Surrogate-model predictions

tetragonal molybdenum disilicide (001) deposited on rhombohedral Y6WO12(01-12)
functional: surrogate r2SCAN+rVV10
remark: this method failed a lab check: work of separation
ideal work of separation: 1.4 J/m^2

cubic aluminum(110) deposited on monoclinic lutetium niobate (22-1)
functional: surrogate r2SCAN+rVV10
remark: this method failed a lab check: work of separation
ideal work of separation: 1 J/m^2

cubic LuNiSb(110) deposited on tetragonal Cu2HgSiTe4(110)
functional: surrogate r2SCAN+rVV10
ideal work of separation: 1.3 J/m^2

tetragonal TaMoN(001) deposited on orthorhombic AgCd2GaS4(100)
functional: surrogate r2SCAN+rVV10
remark: this method failed a lab check: work of separation
ideal work of separation: 1.2 J/m^2

cubic boron nitride (111)B deposited on orthorhombic barium iodide (001)
functional: surrogate r2SCAN+rVV10
ideal work of separation: 0.7 J/m^2

cubic SrHg(100) deposited on cubic HfW2(100)
functional: surrogate r2SCAN+rVV10
ideal work of separation: 2.8 J/m^2

tetragonal copper dialuminide (101) deposited on hexagonal vanadium aluminum carbide (0001)
functional: surrogate r2SCAN+rVV10
ideal work of separation: 4.1 J/m^2

Pm-3m NdZn(100) on Fm-3m Cu(111)
functional: surrogate r2SCAN+rVV10
ideal work of separation: 2.6 J/m^2